Learned estimates of DFT results (not calculations)

We ran ML-r2SCAN meta-GGA on W2CrCd3Fe (#8) and found that its estimated band gap is 0.00 eV. When K2Pb(SeO4)2·2H2O (#2) is calculated with ML-r2SCAN+U (remark: without LO-TO splitting), the highest zone-center phonon is 3600 cm-1. When amorphous Al25Se75 is calculated with an ML model of a learned potential, the density is 3.84 g/cm³. We ran ML-r2SCAN meta-GGA on PaSbO5 (Pmma) (remark: without LO-TO splitting) and found that its highest zone-center phonon is 834 cm-1. We ran ML-HSE06 hybrid DFT on a (001)-oriented surface of Ba2NbO3N (#63) (from the bulk band edges) and found that its ionization potential is 4.08 eV. We ran ML-r2SCAN+rVV10 on C13H10BrN3O2 (#2) and found that its formation energy is -0.07 eV/atom. When Ca2(OH)2IBr (#8) is calculated with ML-r2SCAN meta-GGA, the electron effective mass is 0.39 m_e. When a (210)-oriented surface of fcc In is calculated with an ML model of the study of adsorption in HSE06+D4 (starting from r2SCAN+rVV10's structures), the adsorption energy of H by HSE06+D4 is 0.46 eV. When B16Al15MnO48 (R3) is calculated with ML-HSE06 hybrid DFT, the estimated band gap is 2.79 eV. When largely disordered Sr3Ti/ZrO2 is calculated with ML-r2SCAN meta-GGA (remark: a learned potential made the glass; this method failed a lab check), the effective work function is 3.50 eV. We ran ML-r2SCAN meta-GGA on CuSeO4 (#62) and found that its electron effective mass is 8.6 m_e. When a (001)-oriented surface of Al2CoC (#71) is calculated with ML-r2SCAN meta-GGA, the surface energy is 1.43 J/m2. We ran ML-r2SCAN meta-GGA on C9H10O3 (P21) (remark: without LO-TO splitting) and found that its highest zone-center phonon is 3202 cm-1. We ran ML-r2SCAN meta-GGA on NiPt2Au2 (#12) and found that its formation energy is 0.00 eV/atom. When LiCu15Mo8O32 (#5) is calculated with ML-r2SCAN meta-GGA, the electron effective mass is 7.3 m_e. We ran ML-r2SCAN+rVV10 on LiGaTeS (#24) and found that its bulk modulus is 37.8 GPa.